Rough figures, taken from calculations and perturbed at random

formula & symmetry & system & theory & remark & result \\
\hline
β-Ga2O3 & C2/m & diffusion of interstitial Zn, q = +2 & approximate hybrid DFT (HSE06) & - & energy barrier for migration along [0 1 0] 0.61 eV \\
wurtzite GaN & P6_3mc & diffusion of interstitial Br, q = +1 & approximate DFT (r2SCAN) & In r2SCAN a form with the displaced host atom further from the guest, or the host further rearranged, lies up to 0.2 eV below the lowest compact form & migration barrier in the (0 0 1) plane 0.86 eV \\
zinc-blende ZnTe & F-43m & diffusion of interstitial Mg, q = +2 & approximate hybrid DFT (HSE06) & - & three-dimensional migration energy 0.87 eV \\
bixbyite In2O3 & Ia-3 & diffusion of interstitial Br, q = -1 & approximate DFT (r2SCAN) & In r2SCAN a form with the displaced host atom further from the guest, or the host further rearranged, lies up to 0.3 eV below the lowest compact form & three-dimensional migration energy 1.66 eV \\
GaP & F-43m & Hf migration by the interstitial mechanism, zinc-blende, charge +4 & approximate DFT (r2SCAN) & - & three-dimensional migration energy 2.65 eV \\
corundum Al2O3 & R-3c & diffusion of interstitial Be, q = +2 & approximate hybrid DFT (HSE06) & - & three-dimensional migration energy 1.97 eV \\
β-Si3N4 & P6_3/m & diffusion of interstitial Mg, q = +2 & approximate DFT (r2SCAN) & - & energy barrier for migration along [0 0 1] 0.27 eV \\
garnet Y3Al5O12 & Ia-3d & diffusion of interstitial Mg, q = +2 & approximate DFT (r2SCAN) & - & three-dimensional migration energy 0.7 eV \\
bcc Nb & Im-3m & diffusion of interstitial C & approximate DFT (r2SCAN) & - & three-dimensional migration energy 0.88 eV \\
zinc-blende ZnSe & F-43m & diffusion of interstitial Sn, q = 0 & approximate DFT (r2SCAN) & - & three-dimensional migration energy 0.43 eV \\
fcc Cu & Fm-3m & Cu-vacancy-assisted migration of Cu-site Pd & approximate DFT (r2SCAN) & - & three-dimensional migration energy 1 eV \\
Ge & Fd-3m & Ag migration by the interstitial mechanism, diamond-cubic, charge +1 & approximate DFT (r2SCAN) & - & three-dimensional migration energy 0.37 eV \\
rock-salt MgO & Fm-3m & diffusion of interstitial Ni, q = +2, unpaired electrons: 2 & approximate DFT (r2SCAN) & - & three-dimensional migration energy 0.01 eV \\
anatase TiO2 & I4_1/amd & diffusion of interstitial Zn, q = +2 & approximate DFT (r2SCAN) & - & three-dimensional migration energy 0.54 eV \\
YF3 & Pnma & Al migration by the interstitial mechanism, orthorhombic, charge +3 & approximate DFT (r2SCAN) & - & energy barrier for migration along [0 1 0] 2.03 eV \\
hcp Ru & P6_3/mmc & Ru-vacancy-assisted migration of Ru-site Co & approximate DFT (r2SCAN) & - & three-dimensional migration energy 1.9 eV \\
rhombohedral LiTaO3 & R3c & diffusion of interstitial Zn, q = +2 & approximate hybrid DFT (HSE06) & - & migration barrier in the (0 0 1) plane 2.14 eV \\
Sc2O3 & Ia-3 & Cl migration by the vacancy mechanism, bixbyite, on O's site, paired with a vacancy of O, charge +1 & approximate DFT (r2SCAN) & At the lowest form or the saddle a carrier is only weakly bound, and spreads over much of the supercell & three-dimensional migration energy 2.1 eV \\
zinc-blende ZnS & F-43m & diffusion of interstitial Sb, q = -1 & approximate hybrid DFT (HSE06) & In r2SCAN a form with the displaced host atom further from the guest, or the host further rearranged, lies up to 0.2 eV below the lowest compact form & three-dimensional migration energy 0.13 eV \\
zinc-blende GaAs & F-43m & diffusion of interstitial Sn, q = +2 & approximate DFT (r2SCAN) & - & three-dimensional migration energy 0.94 eV \\
rhombohedral LaAlO3 & R-3c & diffusion of interstitial Cl, q = -1 & approximate DFT (r2SCAN) & The lowest form's or the saddle's largest moves, in the smaller cell and then in HSE06, add up to over 0.8 Å, so HSE06's value is less sure & three-dimensional migration energy 0.96 eV \\
zircon-type HfSiO4 & I4_1/amd & diffusion of interstitial Co, q = 0, unpaired electrons: 1 & approximate hybrid DFT (HSE06) & - & energy barrier for migration along [0 0 1] 0.25 eV \\
wurtzite AlN & P6_3mc & diffusion of interstitial Co, q = 0, unpaired electrons: 1 & approximate hybrid DFT (HSE06) & The lowest form's or the saddle's largest moves, in the smaller cell and then in HSE06, add up to over 0.8 Å, so HSE06's value is less sure & migration barrier in the (0 0 1) plane 0.3 eV \\
zinc-blende GaSb & F-43m & diffusion of interstitial F, q = -1 & approximate DFT (r2SCAN) & - & three-dimensional migration energy 1.12 eV \\
WC-type TaN & P-6m2 & N-vacancy-assisted migration of N-site C & approximate DFT (r2SCAN) & - & migration barrier in the (0 0 1) plane 5.29 eV \\
ZrO2 & P21/c & Ge migration by the interstitial mechanism, monoclinic, charge +4 & approximate DFT (r2SCAN) & - & migration barrier in the (1 0 0) plane 2.97 eV \\
bulk 2H-MoS2 & P6_3/mmc & diffusion of interstitial Sn, q = +2 & approximate hybrid DFT (HSE06) & r2SCAN's barrier changed by -0.30 eV from the smaller supercell to the larger, so it may not be converged in the cell's size & migration barrier in the (0 0 1) plane 1.39 eV \\
WS2 & P63/mmc & Ti migration by the interstitial mechanism, bulk 2H, charge +1, unpaired electrons: 3 & approximate DFT (r2SCAN) & - & migration barrier in the (0 0 1) plane 0.69 eV \\
α-quartz GeO2 & P3_121 & diffusion of interstitial Zr, q = +2 & approximate DFT (r2SCAN) & At the highest saddle the closed shell isn't the lowest electronic state & energy barrier for migration along [0 0 1] 2.51 eV \\
zinc-blende InP & F-43m & diffusion of interstitial Cr, q = +1, unpaired electrons: 5 & approximate hybrid DFT (HSE06) & - & three-dimensional migration energy 0.37 eV \\
Y2O3 & Ia-3 & S migration by the vacancy mechanism, bixbyite, on O's site, paired with a vacancy of O, charge +2 & approximate DFT (r2SCAN) & - & three-dimensional migration energy 3.1 eV \\
fcc Ag & Fm-3m & Ag-vacancy-assisted migration of Ag-site W & approximate DFT (r2SCAN) & The lowest form has the vacancy as far from the guest as the definition allows, so they may repel, and be kept together only by the definition & three-dimensional migration energy 0.63 eV \\